Estimates, from a fitted model

# ML-estimated Debye characteristic temperature [K]; ML-estimated highest phonon frequency [THz]
SrClO is 252 20.9
V2GaC is 592 20.3
SrZnAsF is 323 8.70
Cs8Sb2O7 is 139 17.5
CuMn2S2 is 293 10.3
BRu2 is 481 17.8
Be13Ba is 833 25.4
PrSbBr is 213 5.26
As2Hg is 166 7.67
Li2Ga3B is 372 20.6
NdCdSF3 is 297 12.8
NbTeAs (I4/mmm) is 320 8.47
Yb3Ir4Ge4 is 221 8.40
NbFeS2 is 349 11.9
Pd0.53Mo0.47 is 395 7.04
Mg3In2Si3O12 is 606 29.5